# Approximate values from a learned model

formula	space group	case	theory	result
MgGeP2	I-42d	(110) surface	an ML model of the study of adsorption in HSE06 (starting from r2SCAN's structures)	HSE06-calculated oxygen adsorption energy ΔE_O 0.02 eV
K$_2$Te$_2$	#194	-	ML-r2SCAN	rigidity modulus 6.5 GPa